ML-r2SCAN gives a (110) slab of strontium palladium boride (SrPd4B4) (P42/n) a vacuum work function of 2.55 eV.

ML-HSE06+SOC gives the In0.3125Al0.6875Sb/GaSb heterojunction, pseudomorphic on In0.75Al0.25As(001) (remark: this method failed a lab check) a conduction-band edge of GaSb above that of In0.3125Al0.6875Sb of -0.12 eV.